Estimated by a model fitted to DFT

crystal & theory & remark & work of separation [J/m2] \\
\hline
orthorhombic Te2SO7(010) on a rhombohedral Ba2PCl(10-14) substrate & estimated r2SCAN+rVV10 & - & 0.5 \\
bct In(101) on a tetragonal CuAlS2(101) substrate & estimated r2SCAN+rVV10 & this method failed a lab check: work of separation & 0.65 \\
P6/mmm YbSi2(10-11) on I4/mmm HfH2(101) & estimated r2SCAN+rVV10 & - & 1.79 \\
Ni(111) on Ta2Si(112) (CuAl2 structure) & estimated r2SCAN+rVV10 & this method has passed no lab check, and failed one on pairs that react & 4.67 \\